Output of a DFT surrogate (not calculations):

tetragonal AgIn₅Se₈(001)/orthorhombic SrNbO₃(010) junction | ML-r²SCAN+rVV10 (remark: this method failed a lab check) | work of separation: 1.3 J/m²
CaLu₂O₄ (calcium lutetium oxide) (space group Cmcm), (001) face | ML-r²SCAN | surface energy: 1.3 J/m²
Ni-Pt-Cu compound Ni₇Pt₂Cu (space group P1̄) | ML-r²SCAN | estimated band gap: 0.0 eV
TiSi₂O₆ (space group P4₃2₁2), (100) face | ML-r²SCAN | ionization potential: 7.4 eV
RuOF₂ (space group P2₁/c) | ML-r²SCAN | mean electron mass: 5 electron masses
Mg₂TiSe₂ (magnesium titanium selenide) (space group P3̄m1) | ML-optB86b-vdW | energy of formation: -0.9 eV per atom
Pb₇SiTe₈ (space group Fm3̄m) | ML-r²SCAN+rVV10 (remark: without LO-TO splitting) | top optical phonon: 159 cm⁻¹
glassy In₀.₅₈Ti₀.₄₂O₁.₇₁ | ML-r²SCAN (remark: a learned potential made the glass) | static dielectric constant: 21
Ca11I2O18 (space group P-3), (0001) surface | ML-r²SCAN | ionization potential: 5.5 eV
InGaAs₂(001) contacted by ScGa₃ | ML-r²SCAN with HSE06 band edges (remark: this method failed a lab check) | electron barrier: -0.3 eV
amorphous Mg52As10Te25Se13 | ML-r²SCAN (remark: a learned potential made the glass) | static dielectric constant: 13
CaP2S6 (space group C2/m) | ML-HSE06 | electronic permittivity: 4.4
Nb-Rh-Zn compound Nb₂Rh₃Zn (space group P4/mmm) | ML-r²SCAN | bulk modulus: 222 GPa
SrHfₓTi₁₋ₓO₃ (x = 0.75)/BaₓSr₁₋ₓHfO₃ (x = 0.5) heterojunction on a (001) KTaO₃ substrate | an ML model of a dielectric-dependent hybrid with spin–orbit coupling (remark: this method failed a lab check) | hole barrier from the first layer into the second: 0.1 eV
La(SeO₄)F (space group C2/m), point defect N(Se) | ML-r²SCAN with HSE06 band edges (remark: further charges may be stable) | transition level above valence band (+1/0): 2.2 eV
FeZn gate electrode on amorphous ZrO₂ | ML-r²SCAN (remark: a learned potential made the glass) | unrelaxed work of separation: 1.0 J/m²
Sr₃MgRu₂O₉ (strontium magnesium ruthenium oxide) (space group P3̄m1) | ML-r²SCAN | hole mass: 2.8 m_e
tetragonal HgCdTe₂(100) [zincblende (110)] deposited on cubic Si(111) | ML-r²SCAN+rVV10 with HSE06 band edges | valence offset (film less substrate): -0.3 eV
Th₂PbC (thorium lead carbide) (space group R3̄m) | ML-r²SCAN+rVV10, quasi-harmonic to first order | mean linear thermal expansion at 300 K by r2SCAN: 8 10⁻⁶/K
Y-Pd-Au-Zn compound YPdAuZn (space group R3m), (112̄3) face | ML-r²SCAN | adsorption energy of H by r2SCAN: -0.4 eV
GaSb/MgS₀.₃₁₂₅Se₀.₄₃₇₅Te₀.₂₅ heterojunction on a (001) InP substrate | ML-HSE06 with spin–orbit coupling (remark: this method failed a lab check) | electron barrier from the first layer into the second: 0.1 eV
Nb₂AlN (niobium aluminum nitride) (space group R3m), Al–Nb exchange defect, charge: 0 | ML-r²SCAN | energy to exchange two nearby atoms: 2.3 eV
4H-SiC(0001) contacted by TiGe₂ | ML-r²SCAN | interface energy: 1.6 J/m²
KHgO (potassium mercury oxide) (space group P4/mmm), 300 K | ML-r²SCAN+rVV10 | isotopically pure lattice thermal conductivity: 2.2 W/(m K)
Zr-Zn-Al compound Zr₂Zn₂Al (space group I4/mmm) | ML-r²SCAN | energy of formation: -0.4 eV per atom
CoFeSe₃ (cobalt iron selenide) (space group R3c) | ML-r²SCAN+rVV10 | plasma frequency: 1.4 eV
WFe₂N₃ (tungsten iron nitride) (space group P4/mmm) | ML-r²SCAN | shear modulus: 107 GPa
Hf2Ga3 on BP(110) | ML-r²SCAN | interface energy: 1.4 J/m²
LaThN (lanthanum thorium nitride) (space group P3̄m1), (011̄1) face | ML-r²SCAN | work function: 2.8 eV
Mg-Pt-Rh-Zr compound MgPtRh₄Zr₂ (space group P4/mmm) | ML-HSE06 | estimated band gap: 0.0 eV
Bi(0001) in contact with LiTaO₃(101̄0) | ML-r²SCAN+rVV10 with HSE06 band edges | electron barrier: 1.6 eV
glassy As₃₇Ge₇Se₅₆ | ML-r²SCAN with HSE06's shift (remark: a learned potential made the glass; this method failed a lab check) | estimated Tauc gap: 1.6 eV